Estimated by a model fitted to DFT

Task: estimate the ML-predicted r²SCAN+rVV10 result for the Pt₂Si (112) [I4/mmm]/BiOCl (001) [P4/nmm] interface (remark: this method failed a lab check: work of separation).
Answer: work of separation W_sep 0.4 J/m2

Task: estimate the ML-predicted r²SCAN+rVV10 result for P21/m TiS3(001) on Pn-3m Ag2O(100).
Answer: work of separation W_sep 0.7 J/m2

Q: What does ML-predicted r²SCAN+rVV10 give for the Ta₂GaC (0001) [P6₃/mmc]/NaF (100) [Fm3̄m] interface (remark: this method failed a lab check: work of separation)?
A: The work of separation W_sep is 0.4 J/m2.

Task: estimate the ML-predicted r²SCAN+rVV10 result for P6/mmm BaAg5(0001) on P-3m1 ZrS2(0001) (remark: this method failed a lab check: work of separation).
Answer: work of separation W_sep 1 J/m2

Q: What does ML-predicted r²SCAN+rVV10 give for the NbSi₂ (101̄1) [P6₂22]/Pt₂Si (101) [I4/mmm] interface?
A: The work of separation W_sep is 3 J/m2.

Q: What does ML-predicted r²SCAN+rVV10 give for P6/mmm YB2(10-11) on Fm-3m NaF(100) (remark: this method failed a lab check: work of separation)?
A: The work of separation W_sep is 0.7 J/m2.

Task: estimate the ML-predicted r²SCAN+rVV10 result for P-3m1 Sb2Te(0001) on P63/mmc Ti(0001).
Answer: work of separation W_sep 2 J/m2

Task: estimate the ML-predicted r²SCAN+rVV10 result for the Ni₂In₃ (0001) [P3̄m1]/HfN (100) [Fm3̄m] interface.
Answer: work of separation W_sep 1.7 J/m2